Rough figures, taken from calculations and perturbed at random.

If approximate r²SCAN+rVV10 with HSE06 band edges is used for a vertical MoSeTe/Mo0.75W0.25S2 heterostructure of monolayers, the resulting Ec(MoSeTe) - Ec(Mo0.75W0.25S2) is about 0.71 eV.
The approximate HSE impurity transfer energy from bulk InP to bulk In0.5Ga0.5As for the fluorine interstitial at the interface between In0.5Ga0.5As and the InP(001) substrate (impurity sheet density 1.43×10¹⁴ cm⁻²) is -0.11 eV.
Density functional theory with approximate r²SCAN+rVV10 with HSE06 band edges puts the Ev(K3AuO) - Ev(CdZnTe2) for CdZnTe2(112) (P-4m2) [zincblende (110)] covered by K3AuO(110) (Pm-3m) at 1.4 eV.
Using approximate PBE0, we find that the binding energy (energy released on pairing) for Ga_Mg⁻ + V_O⁰ → (Ga_Mg–V_O)⁻ for the vacancy–Ga complex (V_O–Ga_Mg) in periclase (magnesium monoxide) is about 0.6 eV.
The approximate HSE value of the binding energy (energy released on pairing) for Fermi level at the host's own trapped hole's level for Zn on Ga's site next to interstitial Ga in beta-Ga2O3 (C2/m) is about 0.72 eV.
According to approximate HSE, the metastable trap depth Ec − Et (3+/2+) for the H–vacancy complex (H_i–V_O) in quartz-type germanium(IV) oxide (remark: v_O–H_i(+3) may not be converged) equals 2.8 eV.
For the Ec(PtS2) - Ec(MoSeTe) for a vertical PtS2/MoSeTe heterostructure of monolayers, the approximate r²SCAN+rVV10 with HSE06 band edges value is about -1.04 eV.
Q: What is the approximate r²SCAN (VASP, relaxed) dopant segregation energy referenced to the bulk for the Sb-doped a-Ni0.50Si0.50/Si contact (sample 3, dopant on Si site 1 in plane 1, with 4 Si neighbors)? A: about -1.2 eV.
Applied to Sn substituting for Ge in an amorphous Ni0.50(Si,Ge)0.50 contact film on Si0.5Ge0.5 (sample 2, site 1, 4 Ni and 2 Si neighbors), approximate r²SCAN (VASP, relaxed, k points: 4, spin orbit: False) gives the dopant segregation energy referenced to the bulk as 0.05 eV.
Approximate r²SCAN unrelaxed Wad for a Pb3Al electrode on HfO2 (remark: a learned potential made the glass): about 0.85 J/m2.
The binding energy (energy released on pairing) for neutral defects obtained with approximate HSE for Ga on Si's site next to Te on Si's site in diamond cubic Si (Fd-3m) is 2.08 eV.
The approximate HSE06 with spin–orbit coupling value of the Ev(AlAs0.9375P0.0625) - Ev(In0.1875Al0.5Ga0.3125P) for the AlAs0.9375P0.0625/In0.1875Al0.5Ga0.3125P heterojunction grown on GaAs(110) is about 0.0 eV.
Checked the approximate r²SCAN trap level Et − Ev (3+/0) for N on O's site in rhombohedral LaAlO3 (R-3c) and got 0.46 eV.
Approximate HSE puts the binding energy (energy released on pairing) for neutral defects for the Sr–Ge complex (Sr_Zr–Ge_Zr) in monoclinic zirconium(IV) oxide (P21/c, No. 14) (remark: the host may rearrange around Ge_Zr–Sr_Zr(0); the host may rearrange around Sr_Zr(0)) at 0.5 eV.
The value we adopt for the approximate r²SCAN with HSE06 band edges barrier height ΦBp of an Ir3Ta electrode on ZrO2 (remark: a learned potential made the glass; doubtful) is about 3.4 eV.
The trap depth Ec − Et (2-/3-) obtained with approximate HSE for the vacancy–W complex (V_Hf–W_Hf) in m-hafnium(IV) oxide (remark: W_Hf–v_Hf can rearrange into a lower defect) is 1.59 eV.
The Ec(MoSi2N4) - Ec(WSTe) obtained with approximate r²SCAN+rVV10 with HSE06 band edges for a vertical MoSi2N4/WSTe heterostructure of monolayers is about -0.5 eV.
The short answer is that the approximate r²SCAN migration barrier within the (0 0 1) plane for the F–vacancy pair moving on the O sublattice in ZnO (zinc monoxide) (P63mc, No. 186, wurtzite, charge state +3) (remark: The guest and the vacancy have formal charges of one sign, so they may repel, and be kept together only by the definition; The lowest form's or the saddle's largest moves, in the smaller cell and then in HSE06, add up to over 0.8 Å, so HSE06's value is less sure) is 1.23 eV.
